Estimates, from a fitted model

Columns: ML-estimated band gap E_g [eV]; ML-estimated average atomic volume [Å³]; ML-estimated Young's modulus [GPa]; ML-estimated energy of formation [eV/atom]
Li₀.₉Rb₀.₁CuO₂ 1.20 10.95 88 -1.3
BeK₂Si₄H₈O₁₄ 7.01 11.12 53 -2.2
Zn₀.₀₂Hg₀.₉₈S 1.43 24.2 37.0 -0.27
YNaLi₂I₆ 3.90 35.1 18.9 -1.5
B₂BeS₄ 3.55 15.68 108 -0.74
Mo₂Li₂O₇ 3.54 12.95 61 -2.1
K0.7Na0.3TiAsO5 3.31 14.06 106 -2.4
PdLi₂O₃ 1.84 9.02 140 -1.4
Ag₅Se₄PCl₂ 2.25 23.2 25.0 -0.33
Tl₆MnTe₂O₁₀ 2.15 17.14 56 -1.1
Lu₇RbSe₁₁ 1.82 27.8 62 -2.0
Ba1.6Sr0.4HfCu2Se5 1.42 24.8 66 -1.5
In₂La₂SrO₇ 4.06 14.67 158 -2.9
Lu0.99Ce0.01BiO3 2.91 14.77 117 -2.5
H₂AgInCl₆ 3.86 22.3 15.4 -1.0
TlK₂Sb₃Se₆ 1.38 30.3 26.9 -0.58